Source of all values: a machine-learned model estimating the named method's output, not calculations or measurements. Some random noise has been added.

Checked the surrogate r2SCAN+rVV10 separation energy per unit area (after relaxation, impurity kept on the side that minimizes the energy) for Cu (111) on TiSi-terminated Ti5Si3 (10-11) with 7.4e14 hydrogen atoms per square centimetre between them (remark: this method has passed no lab check, and failed one on pairs that react) and got 2.47 J/m2.
Our surrogate r2SCAN estimate of the work of separation (relaxed, with the impurity staying on whichever surface gives the lower energy) for a layer of Au (111) on a substrate of Ti-terminated Ti2SC (0001) with an amount of nitrogen equivalent to 0.44 ML sandwiched between them (remark: not checked against measurements) is 0.9 J/m2.
Surrogate r2SCAN+rVV10 predicts the relaxed separation work (lower of the values for leaving the impurity on the film or on the substrate) for the Cu (111)/ZnTiO3 (0001) interface with a sheet density of 9.0e14 oxygen atoms per cm² (remark: this method failed a lab check: a work of adhesion's change between two substrates) to be 1.2 J/m2.
Within the surrogate r2SCAN+rVV10 approximation, the relaxed work of separation (cost per unit area of detaching the film, with the impurity on the more favourable face) for the Ru (0001)/TaB (111) interface with boron at an areal density of 13.1 nm^-2 (remark: this method has passed no lab check, and failed one on pairs that react) takes the value about 4.95 J/m2.
Based on surrogate r2SCAN+rVV10, the relaxed work of separation (cost per unit area of detaching the film, with the impurity on the more favourable face) for an overlayer of In (101) on CeO2 (111) with aluminum at 1.11 monolayer coverage at the buried interface (remark: this method failed a lab check: a work of adhesion's change between two substrates) is estimated at 1.46 J/m2.
Result for an overlayer of Nb (110) on tetragonal zirconia-structured ZrO2 (101) with manganese at an areal density of 10.3 nm^-2 at the buried interface (remark: not checked against measurements), surrogate r2SCAN level, relaxed separation energy per unit area: 1.9 J/m2.
The work of separation after relaxation that surrogate r2SCAN+rVV10 assigns to an interface holding sulfur impurities at 5.7e14 cm⁻² between Ni (001) and SrO (001) (remark: this method failed a lab check: a work of adhesion's change between two substrates) is 0.48 J/m2.
As for Cu (111) bonded to MoO3 (100) with 7.0 oxygen atoms per square nanometre in between (remark: not checked against measurements), the relaxed film-substrate work of separation with surrogate r2SCAN comes out at about 0.2 J/m2.
With exchange and correlation described by surrogate r2SCAN, the relaxed separation work for Al (001) in contact with MgO (001) across an interface containing silicon at 0.40 monolayer coverage (remark: not checked against measurements) is about 0.34 J/m2.
Surrogate r2SCAN interfacial work of separation for MoSi2 (001) coated with Pb (111), with a sheet density of 1.4e15 fluorine atoms per cm² at the boundary (remark: not checked against measurements): 0.5 J/m2.
The table lists the surrogate r2SCAN+rVV10 relaxed adhesion energy (work per area to split the interface, minimized over which surface keeps the impurity) for the Pt (111)/rutile-structured GeO2 (101) interface with 5.4 atoms/nm² of silicon (remark: this method failed a lab check: a work of adhesion's change between two substrates) as about 2.0 J/m2.
In this work, the relaxed separation energy per unit area for the CuAu (101)/tetragonal zirconia-structured HfO2 (101) interface with fluorine impurities at 8.9e14 cm⁻² (remark: this method failed a lab check: a work of adhesion's change between two substrates) at the surrogate r2SCAN+rVV10 level is 1.4 J/m2.
According to surrogate r2SCAN, the work of separation after relaxation for Fe (110) on Ni2B (101) with hydrogen at 3.9 atoms per nm² trapped beneath the film (remark: not checked against measurements) equals about 3.50 J/m2.
If surrogate r2SCAN is used for an overlayer of Co (0001) on Al-terminated V2AlC (0001) with oxygen at 11.9 atoms per nm² at the buried interface (remark: not checked against measurements), the resulting relaxed adhesion energy (work per area to split the interface, minimized over which surface keeps the impurity) is 1.27 J/m2.
